At the ML-HSE06, of the electrons alone, at long wavelengths level, TlP3O8 (C2/c) shows an optical birefringence of 0.033.
At the ML-DFT-r2SCAN level, BaGeWO6 (No. 149) shows an optical birefringence of 0.228.
At the ML-r2SCANh, of the electrons alone, at long wavelengths level, Ba2Si2As3P (Cc) shows an optical birefringence of 0.154.
At the ML-r2SCAN+U and HSE06 level, MgNiGe2O6 (No. 15) shows an optical birefringence of 0.040.
According to ML-DFT-HSE06, MnCr2O5 (No. 60) has an optical birefringence of 0.157.
At the ML-DFT-HSE06 level, U2V2Fe3CoPd2O11 (No. 176) shows an optical birefringence of 0.254.
At the ML-r2SCAN and r2SCAN+rVV10 level, Rb2MnSnS4 (No. 82) shows an optical birefringence of 0.167.
At the ML-r2SCAN+U and HSE06 level, Cs2Cu2Ni3PtF16 (No. 74) shows an optical birefringence of 0.033.
According to ML-DFT-HSE06, Ga2AlP3 (No. 36) has an optical birefringence of 0.018.
At the ML-r2SCANh, of the electrons alone, at long wavelengths level, Ca3Ge2O7 (No. 14) shows an optical birefringence of 0.017.
At the ML-DFT-HSE06 level, CsPbPdF5 (No. 143) shows an optical birefringence of 0.073.
At the ML-DFT-HSE06 level, La3NTe3 (No. 12) shows an optical birefringence of 0.119.
At the ML-DFT-HSE06 level, LiZr2TiF11 (No. 12) shows an optical birefringence of 0.096.
According to ML-DFT-HSE06, ordered Ti0.7Hf0.3O2 (No. 4) has an optical birefringence of 0.115.
At the ML-r2SCAN, of the electrons alone, at long wavelengths level, Li9TaP2O12 (No. 14) shows an optical birefringence of 0.031.
According to ML-HSE06, on the structure from r2SCAN, of the electrons alone, at long wavelengths, KCr(SO4)2 (P-3) has an optical birefringence of 0.033.
According to ML-r2SCAN and HSE06, Fe3SiO2(PO4)2 (No. 11) has an optical birefringence of 0.033.
According to ML-DFT-HSE06, Ba3BePtO6 (No. 167) has an optical birefringence of 0.099.
According to ML-r2SCAN and r2SCAN+rVV10, Sb2Te2S (No. 160) has an optical birefringence of 1.566.
At the ML-DFT-HSE06 level, MnTi2(SO4)3 (No. 167) shows an optical birefringence of 0.205.
At the ML-DFT-HSE06 level, CaVO3 (No. 11) shows an optical birefringence of 0.187.
According to ML-DFT-r2SCAN, HgAl4As4Se (No. 160) has an optical birefringence of 0.124.
According to ML-r2SCAN+U and HSE06, perovskite TbRhO3 has an optical birefringence of 0.105.
According to ML-r2SCANh, of the electrons alone, at long wavelengths, CaGa2Se4 (No. 4) has an optical birefringence of 0.182.
According to ML-DFT-HSE06, Ni2TiO4 (Fd-3m) has an optical birefringence of 0.005.
According to ML-DFT-HSE06, Cs2Sr2Be3Sb18N2 (C2) has an optical birefringence of 0.453.
According to ML-r2SCAN and r2SCAN+rVV10, Sr6Ca6As4P2O3 (No. 189) has an optical birefringence of 0.083.
At the ML-DFT-HSE06 level, Mg2HfGe5Se12 (No. 149) shows an optical birefringence of 0.431.
According to ML-r2SCAN+U and HSE06, CoFe2SnO6 (No. 164) has an optical birefringence of 0.083.
At the ML-DFT-r2SCAN level, Bi2SbAsO8 (P-1) shows an optical birefringence of 0.098.
At the ML-r2SCAN and r2SCAN+rVV10 level, BaTeS3 (No. 33) shows an optical birefringence of 0.075.
At the ML-r2SCAN and r2SCAN+rVV10 level, Bi2BeSe4 (No. 227) shows an optical birefringence of 0.016.